Rough figures, taken from calculations and perturbed at random

{"compound": "Cu₂O", "space_group": "No. 224", "system": "copper–oxygen divacancy (VCu–VO)", "method": "approximate HSE", "remark": "the host may rearrange around v_Cu(0)", "binding energy (positive if they attract) (between neutral defects) [eV]": -0.03}
{"compound": "HfO₂", "space_group": "No. 29", "system": "N-Sc pair (NO–ScHf)", "method": "approximate HSE", "binding energy (positive if they attract) (Fermi level at the conduction band's bottom) [eV]": -0.36}
{"compound": "cubic Y₂O₃", "space_group": "No. 206", "system": "Ca-Si pair (CaY–SiY)", "method": "approximate HSE", "binding energy (positive if they attract) (Ca_Y(-1) + Si_Y(+2) → Ca_Y–Si_Y(+1)) [eV]": 1.06}
{"compound": "ordered Hf₀.₅Zr₀.₅O₂", "space_group": "No. 7", "system": "Al-La pair (AlZr–LaHf), an ordered alloy", "method": "approximate HSE", "remark": "the host may rearrange around Al_Zr–La_Hf(0)", "binding energy (positive if they attract) (between neutral defects) [eV]": 1.69}
{"compound": "3C-SiC", "space_group": "F-43m", "system": "B on Si's site next to P on Si's site", "method": "approximate HSE", "binding energy (positive if they attract) (B_Si(-1) + P_Si(+1) → B_Si–P_Si(0)) [eV]": 0.87}
{"compound": "cubic In₂O₃", "system": "Zr-F pair (Zr_{In}–Fᵢ)", "method": "approximate HSE", "remark": "F_i can rearrange into a lower defect", "binding energy (positive if they attract) (Zr_In(+1) + F_i(0) → Zr_In–F_i(+1)) [eV]": 0.39}
{"compound": "anatase TiO₂", "space_group": "No. 141", "system": "N-N pair (NO–NO)", "method": "approximate HSE", "remark": "a level of N_O–N_O may be missing", "binding energy (positive if they attract) (N_O(-1) + N_O(-1) → N_O–N_O(-2)) [eV]": -0.1}
{"compound": "molybdenite (MoS₂)", "space_group": "No. 194", "system": "C-Se pair (CS–SeS)", "method": "approximate HSE", "remark": "C_S–Se_S(-1) has its parts in two layers", "binding energy (positive if they attract) (C_S(-1) + Se_S(0) → C_S–Se_S(-1)) [eV]": 0.2}